| compound | functional | remark | result |
|---|---|---|---|
| LaxY1−xInO3 (x = 0.5)/LaAlxY1−xO3 (x = 0.5) interface, strained to KNbO3 (001) | an ML model of a dielectric-dependent hybrid+SOC | this method failed a lab check | CBO (LaAl0.5Y0.5O3 − La0.5Y0.5InO3) 1.69 eV |
| β-(InxGa1−x)2O3 (x = 0.25)/β-Al0.25In0.25Ga1.5O3 interface, strained to β-Al1.5In0.25Ga0.25O3 (−201) | an ML model of a dielectric-dependent hybrid+SOC | this method failed a lab check | CBO (β-Al0.25In0.25Ga1.5O3 − β-In0.5Ga1.5O3) 0.31 eV |
| BaTiO3/LaScO3 interface, strained to SrTiO3 (001) | an ML model of a dielectric-dependent hybrid+SOC | this method failed a lab check | CBO (LaScO3 − BaTiO3) 2.81 eV |
| KNbO3/LaAlxIn1−xO3 (x = 0.75) interface, strained to YInO3 (001) | an ML model of a dielectric-dependent hybrid+SOC | this method failed a lab check | CBO (LaAl0.75In0.25O3 − KNbO3) 3.09 eV |
| SrTiO3/Ca0.5Pb0.5Sn0.5Ti0.5O3 interface, strained to SrHfO3 (001) | an ML model of a dielectric-dependent hybrid+SOC | this method failed a lab check | CBO (Ca0.5Pb0.5Sn0.5Ti0.5O3 − SrTiO3) 0.67 eV |
| AgNbO3/Ba0.5Sr0.5Hf0.25Ti0.75O3 interface, strained to YLuO3 (001) | an ML model of a dielectric-dependent hybrid+SOC | this method failed a lab check | CBO (Ba0.5Sr0.5Hf0.25Ti0.75O3 − AgNbO3) 0.61 eV |
| β-Al0.25In0.5Ga1.25O3/β-(InxGa1−x)2O3 (x = 0.125) interface, strained to β-Al1.5Ga0.5O3 (010) | an ML model of a dielectric-dependent hybrid+SOC | this method failed a lab check | CBO (β-In0.25Ga1.75O3 − β-Al0.25In0.5Ga1.25O3) 0.12 eV |
| LaGaO3/BaxSr1−xTiO3 (x = 0.5) interface, strained to BiIn0.75Lu0.25O3 (001) | an ML model of a dielectric-dependent hybrid+SOC | this method failed a lab check | CBO (Ba0.5Sr0.5TiO3 − LaGaO3) -1.81 eV |
| Ba0.5Sr0.5Ti0.5Ge0.5O3/SrZrxSn1−xO3 (x = 0.75) interface, strained to SrTiO3 (001) | an ML model of a dielectric-dependent hybrid+SOC | this method failed a lab check | CBO (SrZr0.75Sn0.25O3 − Ba0.5Sr0.5Ti0.5Ge0.5O3) 1.22 eV |
| SrSnO3/Ba0.5Sr0.5Hf0.25Ti0.75O3 interface, strained to LaAl0.75Sc0.25O3 (001) | an ML model of a dielectric-dependent hybrid+SOC | this method failed a lab check | CBO (Ba0.5Sr0.5Hf0.25Ti0.75O3 − SrSnO3) -0.44 eV |
| La0.5Bi0.5Ga0.75Sc0.25O3/CaSnO3 interface, strained to BiAl0.75Sc0.25O3 (001) | an ML model of a dielectric-dependent hybrid+SOC | this method failed a lab check | CBO (CaSnO3 − La0.5Bi0.5Ga0.75Sc0.25O3) -0.29 eV |
| K0.5Na0.5Ta0.75Nb0.25O3/SrSnO3 interface, strained to NaTaO3 (001) | an ML model of a dielectric-dependent hybrid+SOC | this method failed a lab check | CBO (SrSnO3 − K0.5Na0.5Ta0.75Nb0.25O3) 0.60 eV |
| PbHfO3/PbHfxSn1−xO3 (x = 0.25) interface, strained to LaAlO3 (001) | an ML model of a dielectric-dependent hybrid+SOC | this method failed a lab check | CBO (PbHf0.25Sn0.75O3 − PbHfO3) -0.11 eV |
| Ba0.5Ca0.5Hf0.25Sn0.75O3/LaLuxY1−xO3 (x = 0.75) interface, strained to SrTiO3 (001) | an ML model of a dielectric-dependent hybrid+SOC | this method failed a lab check | CBO (LaLu0.75Y0.25O3 − Ba0.5Ca0.5Hf0.25Sn0.75O3) 2.41 eV |
| SrZr0.5Ti0.5O3/LaScO3 on SrHf0.25Ti0.75O3(001) | an ML model of a dielectric-dependent hybrid+SOC | this method failed a lab check | CBO (LaScO3 − SrZr0.5Ti0.5O3) 1.82 eV |
| β-In0.5Ga1.5O3/β-Al1.25In0.5Ga0.25O3 on β-Ga2O3(010) | an ML model of a dielectric-dependent hybrid+SOC | this method failed a lab check | CBO (β-Al1.25In0.5Ga0.25O3 − β-In0.5Ga1.5O3) 0.92 eV |
| PbZrO3/LaInO3 on Ba0.5Sr0.5Zr0.75Sn0.25O3(001) | an ML model of a dielectric-dependent hybrid+SOC | this method failed a lab check | CBO (LaInO3 − PbZrO3) 0.66 eV |
| β-Al1.5Ga0.5O3/β-AlGaO3 on β-Al0.5Ga1.5O3(−201) | an ML model of a dielectric-dependent hybrid+SOC | this method failed a lab check | CBO (β-AlGaO3 − β-Al1.5Ga0.5O3) -0.39 eV |
| PbHfO3/SrGeO3 interface, strained to SrTiO3 (001) | an ML model of a dielectric-dependent hybrid+SOC | this method failed a lab check | CBO (SrGeO3 − PbHfO3) -1.78 eV |
| β-AlxIn1−xGaO3 (x = 0.75)/β-(AlxGa1−x)2O3 (x = 0.25) interface, strained to β-AlGaO3 (−201) | an ML model of a dielectric-dependent hybrid+SOC | this method failed a lab check | CBO (β-Al0.5Ga1.5O3 − β-Al0.75In0.25GaO3) -0.13 eV |
| LaScO3/NaSbO3 interface, strained to SrTiO3 (001) | an ML model of a dielectric-dependent hybrid+SOC | this method failed a lab check | CBO (NaSbO3 − LaScO3) -3.73 eV |
| LaGaxSc1−xO3 (x = 0.75)/LaGaxY1−xO3 (x = 0.25) interface, strained to KTa0.75Nb0.25O3 (001) | an ML model of a dielectric-dependent hybrid+SOC | this method failed a lab check | CBO (LaGa0.25Y0.75O3 − LaGa0.75Sc0.25O3) 0.12 eV |
| β-(AlxGa1−x)2O3 (x = 0.25)/β-Al1.25In0.25Ga0.5O3 interface, strained to β-Al1.25Ga0.75O3 (010) | an ML model of a dielectric-dependent hybrid+SOC | this method failed a lab check | CBO (β-Al1.25In0.25Ga0.5O3 − β-Al0.5Ga1.5O3) 0.21 eV |
| β-(AlxGa1−x)2O3 (x = 0.125)/β-Ga2O3 interface, strained to β-Al1.25Ga0.75O3 (001) | an ML model of a dielectric-dependent hybrid+SOC | this method failed a lab check | CBO (β-Ga2O3 − β-Al0.25Ga1.75O3) -0.22 eV |